| Crystal | Space group | Case | Method | Work function [eV] |
|---|---|---|---|---|
| (1 0 3)-oriented Cd1 Hf2 Pd3 surface | Pnma | - | ML-r2SCAN meta-GGA | 4.10 |
| (0 0 1)-oriented Co1 Ni1 Y1 surface | P4/nmm | - | ML-r2SCAN meta-GGA | 2.97 |
| (1 1 1)-oriented Co1 Cu1 Sc1 Si2 surface | Pm-3m | - | ML-r2SCAN meta-GGA | 4.39 |
| (1 1 1)-oriented Ag1 Cu4 Ga12 Hf1 Ho1 surface | Amm2 | - | ML-r2SCAN meta-GGA | 4.26 |
| (0 2 1)-oriented Ba1 Te3 Y2 surface | Cmcm | - | ML-r2SCAN meta-GGA | 2.83 |
| Y4Au2O | I4/mmm | (001) surface | ML-r2SCAN+rVV10 | 2.81 |
| (2 1 0)-oriented Cd2 Cu3 Ge1 surface | P4132 | - | ML-r2SCAN meta-GGA | 4.33 |
| (0 2 1)-oriented Au3 Ti1 surface | Pmmn | - | ML-r2SCAN meta-GGA | 4.69 |
| Cu2Zn | P-62m | (11-21) surface | ML-r2SCAN meta-GGA | 4.72 |
| CaAu2Zn9 | I41/amd | (001) surface | ML-r2SCAN meta-GGA | 3.87 |
| Ce2AlSe | P63/mmc | (11-20) surface | ML-r2SCAN meta-GGA | 2.85 |
| (1 1 1)-oriented La1 Y1 surface | Pm-3m | - | ML-r2SCAN meta-GGA | 3.03 |